Estimates for ideal, clean interfaces

compound & functional & separation work [J m⁻²] \\
\hline
BaAgSb(10-10) [P63/mmc] on a BiCuS2(001) [Pnma] substrate & estimated r2SCAN+rVV10 & 0.81 \\